# Machine-learning estimates for materials that may not exist

CaNiRhSb2 in I-4m2
functional: ML-DFT (r2SCAN)
ε″ (interband, 3 eV): 8.8

AgCdSb2 in P4/nmm
functional: ML-r2SCAN+rVV10
ε″ (interband, 3 eV): 14.0

Au4Ni5Al4La8 in P-6m2
functional: ML-DFT (r2SCAN)
ε″ (interband, 3 eV): 10.8

AuPt4Sn in F-43m
functional: ML-DFT (r2SCAN)
ε″ (interband, 3 eV): 14.2

Pt2YBaP2 in P-3m1
functional: ML-DFT (r2SCAN)
ε″ (interband, 3 eV): 5.43

FeZn2Au2Ca in P-3m1
functional: ML-DFT (r2SCAN)
ε″ (interband, 3 eV): 9.3

AlAuCa in Pnma
functional: ML-DFT (r2SCAN)
ε″ (interband, 3 eV): 10.7

NbGa2Zn5 in Pbam
functional: ML-DFT (r2SCAN)
ε″ (interband, 3 eV): 23.6

Al2Rh5Mn in P4/mmm
functional: ML-DFT (r2SCAN)
ε″ (interband, 3 eV): 14.8

Rh18MoCoLa2Ba4 in P-3c1
functional: ML-DFT (r2SCAN)
ε″ (interband, 3 eV): 15.3

Ga6Zn2Mg3 in R-3m
functional: ML-DFT (r2SCAN)
ε″ (interband, 3 eV): 14.5

Pd5Li6La3 in Immm
functional: ML-DFT (r2SCAN)
ε″ (interband, 3 eV): 10.5